According to ML-r2SCAN meta-GGA, La12Ga20O47Te (space group P1) has a clamped-ion permittivity ε∞ computed with the r2SCAN functional of 4.24.
At the ML-r²SCAN and r²SCAN+rVV10 level, Cr1 Mn1 Se2 (space group C2/m) shows an ε∞ of 10.5.
At the ML-r²SCAN+U and HSE06 level, Ni1 O6 Si1 Y2 (space group I41/acd) shows an ε∞ of 3.74.
At the ML-HSE06 hybrid DFT level, Ca1 Lu2 S4 (space group Pnma) shows an ε∞ of 5.45.
According to ML-HSE06 hybrid DFT, LiSr4B3P6 (space group Im-3m) has an ε∞ of 6.29.
According to ML-r²SCAN and r²SCAN+rVV10, KTl3Ag2Hg3S6 (space group P2/c) has an ε∞ of 7.51.
According to ML-HSE06 hybrid DFT, I5 Na1 Rb1 Y1 (space group P63mc) has an ε∞ of 3.27.
At the ML-r2SCAN meta-GGA level, Ag1 Cl1 Hf1 O2 (space group I4/mcm) shows a clamped-ion permittivity ε∞ computed with the r2SCAN functional of 4.47.
At the ML-r²SCAN+U and HSE06 level, CaMn6SiO12 (space group I41/acd) shows an ε∞ of 4.78.
According to ML-r2SCAN meta-GGA, Bi1 Cl1 Mg1 O2 (space group P21/m) has a clamped-ion permittivity ε∞ computed with the r2SCAN functional of 3.84.
At the ML-HSE06 hybrid DFT level, MnNiO(CoO3) (space group Pnma) shows an ε∞ of 5.88.
According to ML-r2SCAN meta-GGA, SnS (space group Cmc21) has a clamped-ion permittivity ε∞ computed with the r2SCAN functional of 12.0.